Compound  Space group  Theory  Formation energy per atom [eV/atom]
orthorhombic K3NaSe2  Ibam, no. 72  ML-r2SCAN+rVV10  -1.28
triclinic Ba3Al3PdPt2Au6  P1, no. 1  ML-DFT-r2SCAN  -0.74